Within ML-r2SCAN meta-GGA, CuPtY (Pnma) is found to have an average interband dielectric loss factor ε″ over the 800–2500 nm band of 36.
Ru5W4Zn (P4/mmm) was studied in ML-r2SCAN meta-GGA, where its relative change in magnetic moment per unit volumetric strain, (dM/M)/(dV/V) equals 6.0.
the Si3Ge(112) [diamond structure (110)]/ferroelectric orthorhombic HfO2(100) heterointerface was studied in ML-r2SCAN+rVV10 with HSE06 band edges, where its conduction band offset (film relative to the substrate) equals -0.9 eV.
Within ML-r2SCAN+rVV10 shifted to the HSE06 gap, F6H8Ta2Ti (P-3m1) is found to have a direct absorption onset at α = 10 μm⁻¹ of 2.7 eV.
CdSe/Hg0.1875Zn0.0625Cd0.3125Mg0.4375S0.75Se0.25, coherently strained to (110)-oriented AlP0.1875Sb0.8125 was studied in ML-HSE06 with spin–orbit coupling, where its estimated band gap of the first layer equals 1.4 eV.
Within ML-r2SCAN meta-GGA, Ga2Ir7La35Ta28Zn3 (P4/mmm) is found to have an interband imaginary permittivity ε″ at 3 eV of 14.
Within ML-r2SCAN meta-GGA, Bi6RhO12 (R-3) (at 300 K) is found to have a coherences' conductivity κC as a percentage of total lattice thermal conductivity of 27.
F2Na2OSe2Sr2 (I4/mmm) was studied in ML-r2SCAN meta-GGA, where its band gap pressure coefficient equals 35 meV/GPa.
F9Fe2K3 (P63/mmc) was studied in ML-r2SCAN+U and HSE06, where its max. polar LO freq. equals 624 cm⁻¹.
Within ML-r2SCAN meta-GGA, Ga2InRh (P4/mmm) is found to have a LSPR quality factor −ε′/ε″ (λ = 633 nm) of 0.3.
Al8BaIr3YZr3 (P4/mmm) was studied in ML-r2SCAN meta-GGA, where its optical absorption per unit volume of a small spherical particle in water between 400 and 700 nm equals 16 μm²/μm³.
Within ML-r2SCAN meta-GGA, Zn3Ge3N4 (P-3m1) is found to have an interband imaginary permittivity ε″ at 1.25 eV of 4.8.
Ag14Ir21La5 (R32) was studied in ML-r2SCAN meta-GGA, where its ρ0λ product equals 27 ×10⁻¹⁶ Ω m².
Cu3PdSr3 (C2/m) was studied in ML-r2SCAN meta-GGA, where its real part of the dielectric function at 633 nm equals -4.
Cd8Cu16Fe7SiTe32 (I-42m) was studied in ML-r2SCAN+rVV10, where its crystallographic density Dx equals 6.0 g/cm³.
Within ML-HSE06 hybrid DFT, Cl18InSnSr5V2 (P212121) is found to have an estimated band gap with SOC of 2.1 eV.
Within ML-r2SCAN meta-GGA, Mg7Pd2Sc3 (R-3m) is found to have a C13 of 38 GPa.
Within ML-r2SCAN meta-GGA, La2Se5Zr (Pnma) is found to have a C33 of 119 GPa.
Within ML-r2SCAN meta-GGA, Co7GePt6Rh3 (P6/mmm) is found to have a C44 of 83 GPa.
IrPZn (P4/nmm) was studied in ML-r2SCAN meta-GGA, where its bulk modulus of elasticity equals 171 GPa.
Within ML-r2SCAN+rVV10, Ba8Co3Ru (R-3m) is found to have a bandwidth of hyperbolic dispersion of 0.00 eV.
TaNbSnC (P-3m1) was studied in ML-r2SCAN meta-GGA, where its daylight transmission at 10 nm thickness equals 29 %.
Within ML-r2SCAN meta-GGA, AgCFeV2 (P4/mmm) is found to have a reflectance at 550 nm of 51 %.
Within ML-r2SCAN meta-GGA, a (01-12)-oriented surface of Bi2Sr2Te5 (P-3m1) (from the bulk band edges) is found to have an electron affinity (EA) of 3.6 eV.